Approximate values from a learned model for possibly hypothetical materials.

[ML-r2SCAN] LaAu4Ag2 [I4/mmm]: ratio of absorption cross-section to particle volume for a small sphere suspended in water at wavelengths of 700 to 1350 nm = 4.89 μm²/μm³
[ML-r2SCAN] MgSn [P-1]: ratio of absorption cross-section to particle volume for a small sphere suspended in water at wavelengths of 700 to 1350 nm = 3.56 μm²/μm³
[ML-r2SCAN] Co3Ni8Pt4 [C2/m]: ratio of absorption cross-section to particle volume for a small sphere suspended in water at wavelengths of 700 to 1350 nm = 3.21 μm²/μm³
[ML-r2SCAN] Ba8Ag2Ge (barium silver germanide) [C2/m, No. 12]: ratio of absorption cross-section to particle volume for a small sphere suspended in water at wavelengths of 700 to 1350 nm = 8.9 μm²/μm³
[ML-r2SCAN] Ca2ScPd4Si3 (calcium scandium palladium silicide) [P-4m2, No. 115]: ratio of absorption cross-section to particle volume for a small sphere suspended in water at wavelengths of 700 to 1350 nm = 6.89 μm²/μm³
[ML-r2SCAN] HfZnIn intermetallic [P-6m2, No. 187]: ratio of absorption cross-section to particle volume for a small sphere suspended in water at wavelengths of 700 to 1350 nm = 4.92 μm²/μm³
[ML-r2SCAN] CaCuSn intermetallic [P63mc, No. 186]: ratio of absorption cross-section to particle volume for a small sphere suspended in water at wavelengths of 700 to 1350 nm = 7.19 μm²/μm³
[ML-r2SCAN] Co3Sb [P21/c]: ratio of absorption cross-section to particle volume for a small sphere suspended in water at wavelengths of 700 to 1350 nm = 4.33 μm²/μm³
[ML-r2SCAN] ScRh4ZnAl2 intermetallic [R-3m, No. 166]: ratio of absorption cross-section to particle volume for a small sphere suspended in water at wavelengths of 700 to 1350 nm = 5.33 μm²/μm³
[ML-r2SCAN] Pt5Ga6 intermetallic [Immm, No. 71]: ratio of absorption cross-section to particle volume for a small sphere suspended in water at wavelengths of 700 to 1350 nm = 4.93 μm²/μm³
[ML-r2SCAN] Zr6InSb2 (zirconium indium antimonide) [P-62m, No. 189]: ratio of absorption cross-section to particle volume for a small sphere suspended in water at wavelengths of 700 to 1350 nm = 4.02 μm²/μm³
[ML-r2SCAN] YAgGa3 intermetallic [I-4m2, No. 119]: ratio of absorption cross-section to particle volume for a small sphere suspended in water at wavelengths of 700 to 1350 nm = 4.75 μm²/μm³